Properties predicted by machine learning for possibly hypothetical materials (not first-principles results):

ML-r²SCAN+rVV10 run on trigonal Ba₆N₃ClH₂ in P-3m1, trigonal finished: electron effective mass along the c axis = 1.17 mₑ
ML-r²SCAN+rVV10 run on Ba4SrHgTe3Se3 in P-1 finished: electron effective mass along the c axis = 0.41 mₑ
ML-DFT-r2SCAN run on tetragonal OsNaCs₂OF₅ in I4mm, tetragonal finished: electron effective mass along the c axis = 22.3 mₑ
ML-r²SCAN+rVV10 run on tetragonal AgLi₂PS₄ in I-4, tetragonal finished: electron effective mass along the c axis = 1.02 mₑ
ML-DFT-r2SCAN run on orthorhombic AlCaF₅ in P2₁2₁2₁, orthorhombic finished: electron effective mass along the c axis = 0.57 mₑ
ML-DFT-r2SCAN run on tetragonal Ca₂MgSrO₄ in I-42m, tetragonal finished: electron effective mass along the c axis = 0.48 mₑ
ML-DFT-r2SCAN run on rhombohedral PtTl₂SrO₆ in R3, rhombohedral finished: electron effective mass along the c axis = 0.40 mₑ
ML-r²SCAN+rVV10 run on Na2BaCl4 in Cmcm finished: electron effective mass along the c axis = 1.26 mₑ